Machine-learning estimates, not calculations

{"formula": "cubic In2O3", "case": "H_i–La_In pair", "xc": "surrogate hybrid DFT (HSE06)", "E_bind (neutral pair from neutral constituents, > 0 is attractive) [eV]": 0.18}
{"formula": "rhombohedral YOF", "sg": "R-3m, #166", "case": "C_i migration, 2+ charge state", "xc": "ML-estimated DFT (r2SCAN)", "migration barrier [eV]": 1.35}
{"formula": "monoclinic HfO2", "case": "Sn_Hf–B_Hf pair", "xc": "ML-hybrid DFT (HSE06)", "E_bind ((B_Hf-Sn_Hf)[0] from B_Hf[0] + Sn_Hf[0], > 0 is attractive) [eV]": 0.25}
{"formula": "zinc-blende SiGe", "sg": "F-43m", "case": "Ca on Si's site next to interstitial F, an ordered alloy", "xc": "surrogate hybrid DFT (HSE06)", "E_bind ((Ca_Si-F_i)[0] from Ca_Si[-] + F_i[+], > 0 is attractive) [eV]": 1.04}
{"formula": "sinoite (Si2N2O)", "case": "vanadium interstitial defect next to a hydrogen interstitial defect", "xc": "ML-predicted hybrid DFT (HSE06)", "remark": "shallow levels aren't counted", "donor level (0/+) above E_v [eV]": 3.43}
{"formula": "WS2", "sg": "P63/mmc", "case": "P migration by the interstitial mechanism, bulk 2H, charge -1", "xc": "surrogate DFT (r2SCAN)", "migration barrier [eV]": 1.01}
{"formula": "Ga2O3", "sg": "C2/m", "case": "Mo migration by the interstitial mechanism, β-phase, charge +3", "xc": "surrogate DFT (r2SCAN)", "migration barrier [eV]": 1.47}
{"formula": "GaN", "case": "Ti_i migration, neutral charge state", "xc": "estimated hybrid DFT (HSE06)", "migration barrier [eV]": 1.46}